Surrogate-model predictions

Within ML-estimated r2SCAN+rVV10, Cmcm silver copper sulfide (010) covered by Fm-3m lead(100) (remark: this method failed a lab check: work of separation) is found to have a work of separation of 0.6 J m-2.
Within ML-estimated r2SCAN+rVV10, Cmc2_1 Rb2Se3(010) covered by Im-3m tungsten(110) (remark: this method failed a lab check: work of separation) is found to have a work of separation of 2.04 J m-2.
Within ML-estimated r2SCAN+rVV10, Fm-3m rubidium fluoride (100) covered by Pm-3m yttrium hexaboride (110) (remark: this method failed a lab check: work of separation) is found to have a work of separation of 1 J m-2.
Within ML-estimated r2SCAN+rVV10, I4_1/amd yttrium orthovanadate (100) covered by Immm K2PtS2(001) is found to have a work of separation of 0.35 J m-2.
Within ML-estimated r2SCAN+rVV10, Ga(010) on C(001) (diamond structure) (remark: this method failed its lab check) is found to have a work of separation of 2.34 J m-2.
Within ML-estimated r2SCAN+rVV10, P6_3/mmc holmium(0001) covered by P4/mbm Mo3B2(100) is found to have a work of separation of 4.11 J m-2.
Within ML-estimated r2SCAN+rVV10, P-3m1 CaCd2P2(0001) covered by R3m Sb2TeSe2(0001) is found to have a work of separation of 0.53 J m-2.
P21/c MoO2(010) on P63/mmc La(0001) was studied in ML-estimated r2SCAN+rVV10, where its work of separation equals 2.92 J m-2.
R-3m MoB2(10-14) on Fm-3m Cs2GeF6(111) was studied in ML-estimated r2SCAN+rVV10 (remark: this method failed a lab check: work of separation), where its work of separation equals 0.53 J m-2.
R-3m AgScO2(0001) covered by Pnnm iron diselenide (001) was studied in ML-estimated r2SCAN+rVV10, where its work of separation equals 1.25 J m-2.
Fm-3m strontium fluoride (110) covered by I4/mmm calcium peroxide (001) was studied in ML-estimated r2SCAN+rVV10, where its work of separation equals 0.58 J m-2.
Within ML-estimated r2SCAN+rVV10, P4_2/mnm titanium dioxide (110) covered by Fm-3m tantalum carbide (100) (remark: this method failed a lab check: work of separation) is found to have a work of separation of 0.9 J m-2.
Within ML-estimated r2SCAN+rVV10, P-3m1 CaZn2As2(0001) covered by I4/m Nb4N5(100) (remark: this method failed a lab check: work of separation) is found to have a work of separation of 1.52 J m-2.
Within ML-estimated r2SCAN+rVV10, P-3m1 titanium ditelluride (0001) covered by Pm-3m cobalt aluminide (110) is found to have a work of separation of 1.11 J m-2.
Within ML-estimated r2SCAN+rVV10, Pnma BiCuS2(100) covered by Cmcm scandium monosilicide (010) (remark: this method failed a lab check: work of separation) is found to have a work of separation of 2.03 J m-2.
Within ML-estimated r2SCAN+rVV10, I41/amd MoB(001) on R32 Ni3Se2(10-11) is found to have a work of separation of 1.79 J m-2.